All results below come from a machine-learned surrogate that estimates what the named method would give; none is a calculation or measurement. Some random noise has been added.

For In (101) deposited over 2.3 atoms of Cl per square nanometre on Al2O3 (100) (β-gallia type) (remark: this method failed a lab check: a work of adhesion's change between two substrates), we find the estimated r2SCAN+rVV10 separation energy per unit area (after relaxation, impurity kept on the side that minimizes the energy) to be about 0.4 J/m2.
Our estimated DFT (r2SCAN) estimate of the bulk-to-interface segregation energy for interstitial S at the interface between Zn and Si (110) (remark: an idealized interface) is -3.9 eV.
Q: What is the estimated DFT (r2SCAN) best-site segregation energy (interface minus semiconductor interior) for an interstitial Li atom in the interfacial region of Al/Si (111) (remark: an idealized interface)? A: -0.6 eV.
Next is the Cr interstitial held at a vacancy whose nearest neighbours include two Bi in diamond cubic Si, where estimated hybrid DFT (HSE06) puts the neutral-interstitial binding energy at about 1.8 eV.
The dopant segregation energy (positive if the dopant prefers the semiconductor interior to every interface site) for a single B atom replacing Si located at the Si (001)/Zn boundary (remark: an idealized interface), according to estimated DFT (r2SCAN), is about -0.36 eV.
The relaxed separation work (lower of the values for leaving the impurity on the film or on the substrate) obtained with estimated r2SCAN+rVV10 for Nb (110) in contact with anti-rutile-structured Ti2N (111) across an interface containing N at a dose of 9.3e14 cm^-2 (remark: this method has passed no lab check, and failed one on pairs that react) is 3.3 J/m2.
Estimated hybrid DFT (HSE06) | the $\mathrm{P_{Te}}$-$\mathrm{Mn_{i}}$ complex in zinc telluride (ZnTe) | E$_{bind}$ (> 0 is attractive) for neutral pair from neutral constituents | 2.1 eV
Modelling a single C interstitial attached to a single Mg3V defect in diamond cubic silicon (Fd-3m, cubic) (remark: all defects neutral) with estimated hybrid DFT (HSE06), one finds that the incremental interstitial binding energy is 2.78 eV.
